# Predictions of a model fitted to DFT for real and hypothetical materials (not calculations)

Within ML-r2SCAN, NiMnF₈ [No. 59] (remark: without LO-TO splitting) is found to have a highest-frequency Γ mode without LO–TO splitting of 760 1/cm. Within ML-r²SCAN+U, Ta₂O₅ [No. 85] (remark: without LO-TO splitting) is found to have a highest-frequency Γ mode without LO–TO splitting of 941 1/cm.